Estimates for ideal, clean interfaces

ML-predicted r2SCAN+rVV10 predicts that fcc silver(111) deposited on hexagonal ZrNi3(10-10) has an interface separation energy of 2.95 J/m².

ML-predicted r2SCAN+rVV10 gives hexagonal titanium monoselenide (10-10) deposited on trigonal Ho2O2Se(01-11) (remark: this method failed a lab check: work of separation) an interface separation energy of 0.78 J/m².

ML-predicted r2SCAN+rVV10 predicts that Al3Sc(111)/Ti-terminated 312 MAX-structured titanium aluminum carbide 312 (0001) (remark: this method has passed no lab check, and failed one on pairs that react) has a work of interfacial separation per unit area of 3.59 J/m².

ML-predicted r2SCAN+rVV10 predicts that Fm-3m Rb2Se(111) on F-43m ZnS(110) has an interface separation energy of 0.21 J/m².

ML-predicted r2SCAN+rVV10 gives P63/mmc Co(10-10) on Pbam Ru5Si3(100) an interface separation energy of 4.52 J/m².

ML-predicted r2SCAN+rVV10 gives hexagonal rhenium(10-10) deposited on X1-La2SiO5(100) (remark: this method failed a lab check: work of separation) an interface separation energy of 1.39 J/m².

ML-predicted r2SCAN+rVV10 gives trigonal beryllium fluoride (10-10) deposited on silica(100) [P41212] an interface separation energy of 2.22 J/m².

ML-predicted r2SCAN+rVV10 gives cubic aluminum arsenide (110) deposited on cubic ceria(110) an interface separation energy of 1.96 J/m².

ML-predicted r2SCAN+rVV10 predicts that hexagonal technetium(10-10) deposited on fluorite thorium dioxide (110) (remark: this method failed a lab check: work of separation) has an interface separation energy of 1.33 J/m².

ML-predicted r2SCAN+rVV10 gives orthorhombic platinum silicide (011) deposited on tetragonal titanium aluminide (001) an interface separation energy of 3.86 J/m².

ML-predicted r2SCAN+rVV10 predicts that P63/mmc Dy(0001) on P-3m1 CaZn2P2(0001) (remark: this method failed a lab check: work of separation) has an interface separation energy of 2.16 J/m².

ML-predicted r2SCAN+rVV10 gives R-3m Y2C(0001) on P-43m Cu3VS4(110) (remark: this method failed a lab check: work of separation) an interface separation energy of 2.22 J/m².

ML-predicted r2SCAN+rVV10 gives Pm-3m HoRh(110) on R-3c Ni3C(01-12) an interface separation energy of 3.58 J/m².

ML-predicted r2SCAN+rVV10 gives zinc-blende beryllium telluride (111)B deposited on cubic gallium arsenide (111)B an interface separation energy of 1.05 J/m².

ML-predicted r2SCAN+rVV10 gives R-3m KSmS2(10-14) on F-43m CdS(100) an interface separation energy of 0.75 J/m².

ML-predicted r2SCAN+rVV10 predicts that ε-Cu15Si4(110) deposited on orthorhombic magnesium silicon nitride (100) (remark: this method failed a lab check: work of separation) has an interface separation energy of 2.17 J/m².